# ML estimates (not first-principles results)

Q: What does ML-r²SCAN with HSE06 band edges give for substitutional nitrogen on the oxygen site (N_O) in Co2MoO7Te (space group P2_1) (in the growth that favours it most) (remark: further charges may be stable)?
A: The formation energy with Fermi level in mid gap is 3.08 eV.